A vacant barium site (Va$_{Ba}$) in Ba$_3$La$_2$Sb$_4$ [P4$_1$, no. 76] (in the growth environment that most promotes this defect) was studied in ML-r2SCAN with HSE06 band edges (remark: further charges may be stable), where its formation energy with Fermi level in mid gap equals 1.55 eV.